Predictions of a model fitted to DFT for possibly hypothetical materials (not calculations):

We ran ML-r2SCAN on the yttrium cobalt platinum silicide Y₂CoPtSi₄ (space group No. 38) and found that its Debye sound velocity v_D is 3.38 km/s. We ran ML-r2SCAN+SOC on the rubidium mercury iodide Rb₂Hg₃I₈ (space group No. 12) and found that its conduction-band spin-splitting coefficient α is 0.0000 eV Å.